Rough figures, taken from calculations and perturbed at random.

Next is Cr migration by the vacancy mechanism in W (Im-3m, bcc, on W's site, paired with a vacancy of W) (remark: The final single points moved r2SCAN's barrier by +0.25 eV, so it depends on the k-points, or on which electronic state a run finds), where approximate r2SCAN puts the vacancy formation energy E_f at 4.3 eV.
For trigonal La₂O₃(01-11) with an Al(110) overlayer (remark: this method failed a lab check: work of separation), approximate r2SCAN+rVV10 gives the work of separation as about 1.2 J m⁻².
As for the LaScO₃–La₀.₅Bi₀.₅GaO₃ heterointerface on KNbO₃(001), the Ev(LaScO₃) - Ev(La₀.₅Bi₀.₅GaO₃) with approximate dielectric-dependent hybrid + SOC comes out at -0.6 eV.
The approximate HSE06 number for the impurity segregation energy (interface minus bulk Si₀.₇₅Ge₀.₂₅) of N_Ge or N_Si at the Si₀.₇₅Ge₀.₂₅/Si(110) interface (1.19×10¹⁴ per cm²) (remark: another sort of site lies lower; the alloy is an ordered stand-in) is 0.00 eV.
The E_bind (isolated defects minus complex) for Ti_Al⁰ + Zr_Al⁰ ⇌ (Ti_Al–Zr_Al)⁰ for Ti on Al's site next to Zr on Al's site in wurtzite AlN (P63mc), according to approximate PBE0, is 0.69 eV.
Here the energy of segregation from the bulk for the In-for-Si substitution in layer 2 of a-Ti₀.₅₀Si₀.₅₀/Si interface sample 23 (site 2, NN: 1 Ti + 4 Si) is given by approximate r2SCAN (VASP, relaxed, spin orbit: False) as about -1.02 eV.
What does approximate r2SCAN+rVV10 with HSE06 band edges give for the Ec(Bi₂Te₃) - Ec(ZrNI) of the 2D heterostructure Bi₂Te₃/ZrNI? -0.9 eV.
If approximate PBE0 is used for N at the O position complexed with Ta at the Hf position in HfO₂ (Pca2₁, #29), the resulting E_bind (isolated defects minus complex) for N_O³⁺ + Ta_Hf⁺ ⇌ (N_O–Ta_Hf)⁴⁺ is -0.41 eV.
Result for Gd on Si(001) (remark: 4f levels left out), approximate r2SCAN with HSE06 band edges level, Schottky barrier Φp: 1.31 eV.
If approximate HSE06 is used for Lu at the Hf position complexed with Ti at the Hf position in monoclinic HfO₂ (P2₁/c, #14), the resulting E_bind (isolated defects minus complex) for Lu_Hf⁻ + Ti_Hf⁻ ⇌ (Lu_Hf–Ti_Hf)²⁻ is about 0.00 eV.
The highest saddle-point energy for solute jumps obtained with approximate r2SCAN for vacancy-mediated Cl diffusion on the O sublattice in TaLiO₃ (R3c, #161, rhombohedral, 3+ charge state) (remark: The guest and the vacancy have formal charges of one sign, so they may repel, and be kept together only by the definition) is 0.92 eV.
If approximate r2SCAN with HSE06 band edges is used for the TaNi₃/4H-SiC(0001) contact (remark: this method failed its lab check), the resulting Schottky barrier Φp is 1.87 eV.
Estimated segregation energy relative to bulk germanium for the Li interstitial at the interface between Ge and the Si(001) substrate (1.69×10¹⁴ per cm²) (approximate HSE06): -0.09 eV.
Result for Be at the Si position complexed with Ge at the Si position in 4H-SiC (P6₃mc, #186), approximate HSE06 level, E_bind (isolated defects minus complex) for Be_Si²⁻ + Ge_Si⁰ ⇌ (Be_Si–Ge_Si)²⁻: 0.0 eV.
The predicted E_bind (isolated defects minus complex) for neutral pair from neutral constituents for Sn on Si's site next to interstitial Co in diamond cubic Si (Fd-3m), using approximate HSE06, is 0.0 eV.
The predicted impurity segregation energy (interface minus bulk Si₀.₅Ge₀.₅) for Pb_Ge or Pb_Si at the Si₀.₅Ge₀.₅/Si(110) interface (1.19×10¹⁴ per cm²) (remark: the alloy is an ordered stand-in), using approximate r2SCAN, is 0.0 eV.
In approximate r2SCAN, the most negative segregation energy associated with Li-doped Au at 500 K is about -0.17 eV.
